compound & symmetry & case & method & energy of hydrogen adsorption with the Heyd–Scuseria–Ernzerhof (HSE06) functional [eV] \\
\hline
NiCu5Al2 & Pbam & (100) surface & an ML model of the study of adsorption in HSE06 (starting from r2SCAN's structures) & -0.5 \\